Surrogate-model predictions

1. Fm3̄m SrS(100)/I4̄2d AgAlSe₂(101) interface: ML-r2SCAN+rVV10 work of separation 0.59 J/m^2
2. Pm-3m MgAu(111) on Fm-3m Cu(100): ML-r2SCAN+rVV10 work of separation 2.45 J/m^2
3. Pm-3n V3Si(111) on R-3m NaLuS2(0001): ML-r2SCAN+rVV10 (remark: this method failed a lab check: work of separation) work of separation 1.04 J/m^2
4. I4/mmm Hf₃Te₂(001)/Fd3̄m LaRu₂(110) interface: ML-r2SCAN+rVV10 work of separation 1.62 J/m^2